None of the values below was calculated or measured; each is a machine-learned estimate of what the named method would yield. Some random noise has been added.

Our estimated r2SCAN estimate of the work of separation after relaxation for the Pt(001)/Hf-terminated SrHfO3(010) boundary decorated with N at 7.5 atoms per nm² (remark: not checked against measurements) is 0.0 J/m2.
The estimated r2SCAN+rVV10 value of the relaxed work of separation (cost per unit area of detaching the film, with the impurity on the more favourable face) for the Ir(001)-on-Y2O3(110) interface carrying 2.5 atoms of S per square nanometre (remark: this method failed a lab check: a work of adhesion's change between two substrates) is 1.5 J/m2.
According to estimated HSE06, the binding energy E_b (> 0 is attractive) for neutral pair from neutral constituents for a pair made of Sc incorporated on the Si sublattice and Te incorporated on the O sublattice in alpha-quartz O2Si (P3_221, no. 154) equals 1.9 eV.
Property: relaxed work of separation; system: CuPd(110)/MgF2(101) with F at 0.44 monolayer coverage between film and substrate (remark: this method failed a lab check: a work of adhesion's change between two substrates); estimated r2SCAN+rVV10 value: 1.0 J/m2.
The association energy for neutral pair from neutral constituents (> 0 is attractive) obtained with estimated HSE06 for Br on Ge's site next to Sn on Ge's site in diamond-cubic Ge (Fd-3m) is 1.2 eV.
Turning to one Zr atom in an interstitial position at the interface that Si(111) forms with Cu (remark: an idealized interface), the estimated r2SCAN bulk-to-interface segregation energy amounts to -0.77 eV.
At the estimated r2SCAN level, the minimum segregation energy (interface minus semiconductor interior, at the most favourable site) for As substituting for Si at the interface between Mo (bcc) and SiGe(001) (remark: an idealized interface) is -0.8 eV.
Question: For Hf(0001)/baddeleyite-type HfO2(111) with C impurities at 1.2e15 cm⁻² between film and substrate (remark: not checked against measurements), what is the separation energy per unit area (after relaxation, impurity kept on the side that minimizes the energy) in estimated r2SCAN? Answer: 0.14 J/m2.
For HfGe on Si(001) with N on a host lattice site at the interface (remark: an idealized interface), we find the estimated r2SCAN segregation energy (best interface site versus semiconductor bulk, negative values favour pile-up) to be -3.06 eV.
The interface segregation energy that estimated r2SCAN assigns to a single S atom replacing Si at the junction of TiC and Si(111) (remark: an idealized interface) is -2.7 eV.
Using estimated r2SCAN+rVV10, we find that the separation energy per unit area (after relaxation, impurity kept on the side that minimizes the energy) for Tl(0001) bonded to Al-terminated AlB2(0001) with 2.9e14 C atoms per square centimetre in between (remark: this method has passed no lab check, and failed one on pairs that react) is about 1.0 J/m2.
